Rough figures, taken from calculations and perturbed at random

crystal; symmetry; system; functional; binding energy (positive if they attract) (Nb_Hf(+1) + H_i(+1) → Nb_Hf–H_i(+2)) [eV]
monoclinic HfO2; P21/c; Nb on Hf's site next to interstitial H; approximate HSE06 hybrid DFT; -0.13